The following values are all machine-learning estimates of the named functional's results, rather than calculations or measurements. Some random noise has been added.

Question: For the Cu_Zn-V_Te associate in cubic ZnTe, what is the binding energy of the complex (neutral defects, > 0 is attractive) in surrogate HSE? Answer: 2.30 eV.
In the surrogate HSE description of vanadium at an interstitial site added to a complex of one vacancy and two B on adjoining lattice sites in Ge, the neutral-interstitial binding energy is 4.4 eV.
Surrogate r2SCAN+rVV10 interfacial work of separation (both surfaces relaxed, impurity retained by the one that binds it more strongly) for Ru(0001)/baryte-structured BaSO4(100) with manganese impurities at 9.1e14 cm⁻² between film and substrate (remark: this method failed a lab check: a work of adhesion's change between two substrates): about 1.2 J/m2.
Property: interstitial detachment energy (cost of moving the added interstitial far from the cluster, all species neutral); system: the Cl_i defect trapped by a vacancy whose nearest neighbours include four Se in germanium; surrogate HSE value: 1.8 eV.
Evaluating the association energy (positive means attraction) for neutral pair from neutral constituents for an interstitial Zr atom paired with Cd incorporated on the Si sublattice (Zr_i–Cd_Si) in zinc-blende Si0.5Ge0.5 (an ordered alloy) with surrogate HSE gives 1.9 eV.
For Ba on N's site next to interstitial Pd in Si2N2O (Cmc21), we find the surrogate HSE pairing energy (energy cost of separating the pair) for neutral defects to be about 5.5 eV.
The table lists the surrogate r²SCAN segregation energy for an interstitial gold atom located at the Si(110)/Ti3Rh5 boundary (remark: an idealized interface) as -3.15 eV.
Q: What is the surrogate HSE full dissociation energy (cost of separating the cluster into a vacancy and individual dopants, all neutral) for a single CIn2V defect in Ge? A: 2.16 eV.
According to surrogate r²SCAN, the separation energy per unit area (after relaxation, impurity kept on the side that minimizes the energy) for a layer of TiAl(101) on a substrate of ZrO2-ended cubic perovskite-structured BaZrO3(001) with 8.0e14 boron atoms per square centimetre sandwiched between them (remark: not checked against measurements) equals about 1.1 J/m2.
As for a single Sb2V defect in diamond-cubic germanium (#227) after capturing the copper interstitial, the interstitial trapping energy (energy before capture minus energy after, neutral charge states throughout) with surrogate HSE comes out at 3.1 eV.
The surrogate HSE functional places the pairing energy (neutral pair from neutral constituents, energy cost of separating the pair) for Be on Hf's site next to interstitial Al in monoclinic HfO2 (P21/c) at about 7.2 eV.
The entry for Sn(100) on TaN(10-10) (tungsten carbide type) with chlorine at a dose of 1.3e15 cm^-2 where the two meet (remark: not checked against measurements) records the surrogate r²SCAN relaxed separation work as 0.5 J/m2.
The entry for the B_Si substitutional defect at the plane of contact between Er5Si3 and Si(111) (remark: an idealized interface) records the surrogate r²SCAN segregation energy per atom (most stable interface position minus a position inside the semiconductor) as -0.6 eV.
Property: interface segregation energy (referenced to the dopant inside the semiconductor, negative if the best interface site attracts it); system: In (body-centred tetragonal) on SiGe(100) with the beryllium-on-Si substitution at the interface (remark: an idealized interface); surrogate r²SCAN value: -0.34 eV.
Note that the surrogate r²SCAN segregation energy per dopant atom for bismuth substituting for Ge at the buried interface of W-covered Ge(111) (remark: an idealized interface) is about -1.3 eV.
For the nearest-neighbour configuration of sodium occupying one Te site and an empty Te lattice site in monolayer MoTe2, surrogate HSE gives the neutral-pair binding energy as 0.51 eV.
For the Ag(111)-on-TaN-ended ε-Fe2N-structured Ta2N(-12-11) interface carrying 2.9e14 zirconium atoms per square centimetre (remark: not checked against measurements), the relaxed separation work (lower of the values for leaving the impurity on the film or on the substrate) at the surrogate r²SCAN level of theory is 2.4 J/m2.
